Calculated results with some random noise added

monoclinic HfO2, Ca on Hf's site next to La on Hf's site / approximate HSE06 (remark: the host may rearrange around Ca_Hf–La_Hf(-1)) / transition level above valence band (-1/-3): 1.79 eV
4H-SiC, Sc atom occupying a Si site beside Be in place of one Si atom / approximate HSE06 (remark: Be_Si–Sc_Si can rearrange into a lower defect) / transition level above valence band (0/-1): 0.14 eV